Estimated by a model fitted to DFT

Formula & Space group & Case & Theory & Migration barrier [eV] \\
\hline
Cu2O & Pn-3m & F migration by the interstitial mechanism, cuprite, charge +1 & ML-DFT (r2SCAN) & 0.78 \\
diamond-cubic Si & Fd$\bar{3}$m, no. 227 & vacancy-mediated Zr diffusion on the Si sublattice, doubly negative & ML-estimated DFT (r2SCAN) & 2.22 \\
fcc Au & Fm$\bar{3}$m, no. 225 & interstitial F diffusion & surrogate DFT (r2SCAN) & 0.41 \\
ordered zinc blende InGaAs$_2$ & P$\bar{4}$m2, no. 115 & vacancy-mediated F diffusion on the As sublattice, singly positive & ML-DFT (r2SCAN) & 2.35 \\
wurtzite ZnO & P6$_3$mc, no. 186 & vacancy-mediated La diffusion on the Zn sublattice, singly negative & ML-estimated DFT (r2SCAN) & 1.6 \\
ZnTe & F-43m & Sn migration by the vacancy mechanism, zinc-blende, on Zn's site, paired with a vacancy of Zn, charge 0 & ML-predicted DFT (r2SCAN) & 1.56 \\
β-Si$_3$N$_4$ & P6$_3$/m, no. 176 & interstitial C diffusion, doubly negative & surrogate DFT (r2SCAN) & 1.05 \\
fcc Cu & Fm$\bar{3}$m, no. 225 & vacancy-mediated Ba diffusion on the Cu sublattice & ML-predicted DFT (r2SCAN) & 1.38 \\
rhombohedral YOF & R$\bar{3}$m, no. 166 & interstitial vanadium diffusion, doubly positive & estimated DFT (r2SCAN) & 2.12 \\
wurtzite GaN & P6$_3$mc, no. 186 & vacancy-mediated Li diffusion on the Ga sublattice, net charge -5 & ML-DFT (r2SCAN) & 1.89 \\
θ-Al$_2$O$_3$ & C2/m, no. 12 & interstitial Pt diffusion, singly positive & estimated DFT (r2SCAN) & 0.57 \\
monoclinic HfO$_2$ & P2$_1$/c, no. 14 & interstitial Ag diffusion, net charge 0 & ML-DFT (r2SCAN) & 2.13 \\
GeO2 & P42/mnm & I migration by the interstitial mechanism, rutile, charge +1 & estimated DFT (r2SCAN) & 0.74 \\
HfZrO4 & Pc & Au migration by the interstitial mechanism, ordered ferroelectric, charge +1 & ML-DFT (r2SCAN) & 1.28 \\
zinc blende CdTe & F$\bar{4}$3m, no. 216 & interstitial Be diffusion, doubly positive & ML-predicted DFT (r2SCAN) & 0.69 \\
anatase TiO$_2$ & I4$_1$/amd, no. 141 & vacancy-mediated Ni diffusion on the Ti sublattice, doubly positive & ML-hybrid DFT (HSE06) & 2.4 \\
tetragonal SnO & P4/nmm, no. 129 & interstitial I diffusion, singly positive & ML-hybrid DFT (HSE06) & 0.7 \\
diamond-cubic C & Fd$\bar{3}$m, no. 227 & vacancy-mediated S diffusion on the C sublattice, singly positive & ML-hybrid DFT (HSE06) & 7.91 \\
InGaZnO4 & P2/m & vanadium migration by the interstitial mechanism, ordered crystalline, charge +2 & ML-predicted hybrid DFT (HSE06) & 1.11 \\
ordered zinc blende SiGe & F$\bar{4}$3m, no. 216 & interstitial Sn diffusion, singly positive & ML-predicted DFT (r2SCAN) & 1.37 \\
4H-SiC & P6$_3$mc, no. 186 & vacancy-mediated Ni diffusion on the C sublattice, doubly positive & ML-predicted DFT (r2SCAN) & 5.06 \\
zinc blende InP & F$\bar{4}$3m, no. 216 & interstitial N diffusion, doubly positive & ML-predicted DFT (r2SCAN) & 1.62 \\
zircon-type ZrSiO$_4$ & I4$_1$/amd, no. 141 & vacancy-mediated N diffusion on the O sublattice, net charge 0 & ML-predicted DFT (r2SCAN) & 3.23 \\
zircon-type HfSiO$_4$ & I4$_1$/amd, no. 141 & interstitial W diffusion, net charge +4 & surrogate DFT (r2SCAN) & 1.17 \\
In2O3 & Ia-3 & Cl migration by the vacancy mechanism, bixbyite, on O's site, paired with a vacancy of O, charge +1 & ML-predicted DFT (r2SCAN) & 2.62 \\
zinc blende AlAs & F$\bar{4}$3m, no. 216 & interstitial vanadium diffusion, singly negative & surrogate hybrid DFT (HSE06) & 1.35 \\
zinc blende BAs & F$\bar{4}$3m, no. 216 & interstitial Ge diffusion, net charge 0 & estimated DFT (r2SCAN) & 1.31 \\
rhombohedral LiTaO$_3$ & R3c, no. 161 & interstitial N diffusion, singly negative & estimated hybrid DFT (HSE06) & 1.21 \\
Ge & Fd-3m & P migration by the interstitial mechanism, diamond-cubic, charge +3 & surrogate hybrid DFT (HSE06) & 1.2 \\
Ti & P63/mmc & S migration by the vacancy mechanism, hcp, on Ti's site, paired with a vacancy of Ti & ML-estimated DFT (r2SCAN) & 1.1 \\
zinc blende BN & F$\bar{4}$3m, no. 216 & interstitial Ru diffusion, singly positive & estimated DFT (r2SCAN) & 1.64 \\
TiC & Fm-3m & Sn migration by the vacancy mechanism, rock-salt, on Ti's site, paired with a vacancy of Ti & ML-estimated DFT (r2SCAN) & 5.29 \\